Within ML-r²SCAN, PdCu6Ti [P-3m1] is found to have a transverse contraction ratio of 0.351. Within ML-r²SCAN+rVV10, WGeSe3 [Pnma] is found to have a transverse contraction ratio of 0.239. Within ML-r²SCAN+rVV10, CoMn2Te4 [Fd-3m] is found to have a transverse contraction ratio of 0.320. Cu2YSnTe4 [I-42m] was studied in ML-r²SCAN+rVV10, where its transverse contraction ratio equals 0.423. Within ML-r²SCAN+U, Ba6Sc3Si2Ge6BiO28 [Imm2] is found to have a transverse contraction ratio of 0.292. Within ML-r²SCAN+rVV10, Ni5Te6Se4 [Cm] is found to have a transverse contraction ratio of 0.296. Within ML-r²SCAN, CaMnGe3 [P63/mmc] is found to have a transverse contraction ratio of 0.267. Ba3Ge2Sb2 [Immm] was studied in ML-r²SCAN+rVV10, where its transverse contraction ratio equals 0.287. Within ML-r²SCAN, MnZn3Si8 [P4/mmm] is found to have a transverse contraction ratio of 0.259. Within ML-r²SCAN+rVV10, SnAgCrTe3 [P21/m] is found to have a transverse contraction ratio of 0.311. CaEuYBiSb [Pm] was studied in ML-r²SCAN+rVV10, where its transverse contraction ratio equals 0.238. SrV2AgSb2Au12 [I4/mmm] was studied in ML-r²SCAN, where its transverse contraction ratio equals 0.380.